compound  symmetry  theory  result
C28H32ClCuAs8S4  I-4  ML-r2SCAN+rVV10 shifted to the HSE06 gap  real part of the refractive index at 589 nm with the electric field perpendicular to c 2.14
Cu<sub>9</sub>Si<sub>4</sub>Sr  No. 140  ML-r2SCAN meta-GGA  lowest Drude plasma frequency 2.71 eV
Hf<sub>4</sub>Mn<sub>5</sub>S<sub>15</sub>SiSn<sub>3</sub>Zr<sub>12</sub>  No. 1  ML-r2SCAN meta-GGA  interconnect figure of merit ρλ 50.9 ×10⁻¹⁶ Ω m²
As<sub>4</sub>Ba<sub>3</sub>O<sub>18</sub>V<sub>2</sub>  No. 2  ML-r2SCAN meta-GGA  elastic modulus c<sub>44</sub> 27.1 GPa